Approximate values from a learned model (not simulated directly):

1. BeW on amorphous HfO2: ML-r2SCAN (remark: a learned potential made the glass) work of adhesion Wad for rigid separation 3.15 J/m^2
2. film of Tc₃Ru on a-HfSiO₄: ML-r2SCAN (remark: a learned potential made the glass) work of adhesion Wad for rigid separation 1.44 J/m^2